Learned estimates of DFT results for materials that may not exist:

Task: estimate the ML-r2SCAN result for a (011)-oriented TaY3O7 surface (C2221, no. 20).
Answer: predicted gap at face 3.84 eV

Task: estimate the ML-r2SCAN result for Nb5Pd3 (I-42m).
Answer: interband ε2 (1 eV) 56

Q: What does ML-r2SCAN give for Y3HfP4Ir7C4 (R-3m, no. 166)?
A: The resistivity times mean free path along worst axis is 40.0 ×10⁻¹⁶ Ω m².

Task: estimate the ML-r2SCAN result for PdAs2O6 (palladium metaarsenate) (P-31m, no. 162).
Answer: electron mass (along c) 4.2 m_e

Q: What does ML-r2SCAN give for Mg5Al2Sn (Immm)?
A: The lowest plasma frequency is 5.89 eV.

Task: estimate the ML-r2SCAN+rVV10 result for RhCo3Se8 (C2/m, no. 12).
Answer: formation energy with spin-orbit coupling -0.33 eV/atom

Q: What does ML-r2SCAN shifted to the HSE06 gap give for CoY7Cl12 (R-3)?
A: The onset of direct absorption at 1 per μm is 0.70 eV.

Q: What does ML-r2SCAN+U shifted to the HSE06 gap give for Si2TiFeO6 (I4mm, no. 107)?
A: The refractive index at 589 nm (across c) is 1.90.

Task: estimate the ML-r2SCAN+U result for TaZrCr2O8 (Cmmm, no. 65) (remark: probably metallic, and in good metals electrons carry most of the heat).
Answer: minimum lattice thermal conductivity 1.80 W/(m K)

Q: What does ML-r2SCAN give for AlW5V6 (Immm, no. 71)?
A: The wavelength (dip in reflectance) is 422 nm.

Q: What does ML-r2SCAN give for Au2Pt8Ni (C2/m, no. 12)?
A: The resistivity times mean free path along worst axis is 14.2 ×10⁻¹⁶ Ω m².

Task: estimate the ML-r2SCAN result for Mg2SeSn (Fm-3m, no. 225).
Answer: reflectance (650 nm) 51.2 %

Task: estimate the ML-r2SCAN+U result for CuBe2BaF8 (C2/m, no. 12).
Answer: distance to the next valence band of its spin 0.572 eV

Task: estimate the ML-r2SCAN+rVV10 result for Rb3FeS3 (C2/m).
Answer: highest longitudinal phonon frequency at gamma 371 cm-1

Task: estimate the ML-r2SCAN result for Cs2AgZnO5C5N5 (Pmn21, no. 31).
Answer: longitudinal sound speed 2.91 km/s

Task: estimate the ML-r2SCAN result for Au3YB (P4mm, no. 99).
Answer: reflectance (633 nm) 64.0 %

Q: What does ML-r2SCAN give for CuAs2 (Pnnm)?
A: The absorption of a small sphere in water (400 to 700 nm) is 12.2 μm²/μm³.

Q: What does ML-r2SCAN give for ReLaBa2O6 (Fm-3m, no. 225)?
A: The universal anisotropy index is 2.03.

Q: What does ML-r2SCAN give for HfCr2O8 (Pmn21, no. 31)?
A: The largest longitudinal e is 0.13 C/m².

Q: What does ML-r2SCAN, of the electrons alone, at long wavelengths give for ScFeTiO5 (Amm2)?
A: The birefringence is 0.102.

Q: What does ML-r2SCAN with HSE06 band edges give for As_Si in MgCa4Si2N6 (Fddd, no. 70) (in the growth that favours it most) (remark: further charges may be stable)?
A: The formation energy with Fermi level at valence band top (charge +1) is -0.36 eV.

Task: estimate the ML-r2SCAN, against HSE06's band edges result for H_i in Ag2GeS3 (Cmc21, no. 36).
Answer: defect's deepest level, from the nearer band edge 0.433 eV

Q: What does ML-r2SCAN+rVV10 give for Hf3Si2 (110) on a Ga7Te10 (01-12) substrate?
A: The interface dipole is -0.67 eV.

Task: estimate the ML-r2SCAN+rVV10 result for BiGa3AlLa10As3 (P3m1, no. 156).
Answer: cohesive energy 4.72 eV/atom